# Neural-network predictions for real and hypothetical materials (not simulated directly)

Task: estimate the ML-r2SCAN result for Sr2Sc2GeO6 (C2/m).
Answer: E_g (r2SCAN, no SOC) 2.88 eV

Q: What does ML-r2SCAN give for CoF6FeZn (P-31c)?
A: The maximum phonon gap is 0 cm⁻¹.

Q: What does ML-r2SCAN give for Hf3Al5Zn5Ga2Ag10 (R32)?
A: The unscreened free-carrier plasma energy ħω_p is 3.87 eV.

Q: What does ML-r2SCAN give for Os2MoS3 (Cmcm)?
A: The abs((N_↑ − N_↓)/(N_↑ + N_↓)) at E_F is 0.6 %.

Q: What does ML-r2SCAN give for Rh5Si (C2/m)?
A: The electronic density of states at the Fermi level N(E_F) is 1.02 per eV per atom.

Q: What does ML-r2SCAN give for Cu4Ge4Hf2Ti (Immm)?
A: The volume-normalised absorption cross-section of a small spherical particle in water over 700–1350 nm is 5.32 μm²/μm³.

Task: estimate the ML-r2SCAN result for PtRhVW (Pmmm).
Answer: atomization energy per atom with SOC 6.05 eV/atom

Q: What does ML-r²SCAN+rVV10 give for Cl4H11KN16Te6 (P-1)?
A: The elastic stiffness constant C13 is 14 GPa.

Q: What does ML-r²SCAN+rVV10 give for a HgF2(110)/CaMnO3(100) junction?
A: The interface dipole Δ is -0.70 eV.

Task: estimate the ML-r2SCAN result for TiHfPt4In2 (P4/mmm).
Answer: mean atomic volume 17.4 A^3/atom

Task: estimate the ML-DD-RSH-CAM result for a fluorine vacancy defect (v_{F}) in rhodium(III) fluoride (R-3c) (remark: further charges may be stable).
Answer: (0/-1) acceptor level below the conduction band 1.25 eV

Q: What does ML-r2SCAN give for K3AgO2 (P42/mnm)?
A: The polaron binding energy E_pol (electron) is 133 meV.

Task: estimate the ML-r2SCAN result for B3CoFe (Cmcm).
Answer: F_vib including zero-point energy at 200 K 80.0 meV/atom

Task: estimate the ML-r²SCAN+U+rVV10 result for NaNi2Al2Ge2SbO12 (P-1).
Answer: energy offset ΔE to the next same-spin valence band 0.054 eV

Task: estimate the ML-r²SCAN+rVV10 result for C7H5PO5Sr (P-1).
Answer: estimated minimum direct band gap 3.82 eV

Task: estimate the ML-r²SCAN+U+rVV10 result for CaCl6NaTl (P312).
Answer: m*_DOS,h 10.8 mₑ

Task: estimate the ML-r2SCAN result for AsCrGeMn2 (Pmm2).
Answer: electronic density of states at the Fermi level N(E_F) 0.394 per eV per atom

Q: What does ML-r2SCAN give for AsIrSi2 (Pna21)?
A: The mean atomic volume is 16.8 A^3/atom.

Task: estimate the ML-r2SCAN result for K4Pd15S21 (C2/m).
Answer: mass per unit volume 4.69 g/cm^3

Q: What does ML-r²SCAN shifted to the HSE06 gap give for CeN2Sr (P63/mmc)?
A: The n(E ⊥ c) at 589 nm is 3.37.

Q: What does ML-r2SCAN give for La3NZn (Pm-3m)?
A: The −ε_1/ε_2 at 633 nm is 0.29.

Q: What does ML-r²SCAN+rVV10 give for amorphous Hf62Mg34Nb4 oxide (remark: a learned potential made the glass)?
A: The mean number of nearest neighbours around a cation is 5.89.

Q: What does ML-r2SCAN give for Sr3Hf2TiO9 (P-3m1)?
A: The rate of change of the band gap with pressure is 19 meV/GPa.

Task: estimate the ML-r2SCAN result for Al2Ni9Te (P4/mmm).
Answer: volume-normalised absorption cross-section of a small spherical particle in water over 700–1350 nm 2.94 μm²/μm³